# Estimates from a network trained on simulations for possibly hypothetical materials (not first-principles results)

[ML-r2SCAN meta-GGA] glassy Ti0.76Ba0.24O1.76 (remark: a learned potential made the glass): static dielectric constant = 23.1
[ML-r2SCAN meta-GGA] glassy Ge0.35In0.26Si0.25Sn0.14O1.87 (remark: a learned potential made the glass): static dielectric constant = 9.1
[ML-r2SCAN meta-GGA] glassy Te0.38As0.27Ge0.2Sb0.15 (remark: a learned potential made the glass): static dielectric constant = 27.6
[ML-r2SCAN meta-GGA] amorphous As7Ge3Se80S10 (remark: a learned potential made the glass): static dielectric constant = 8.1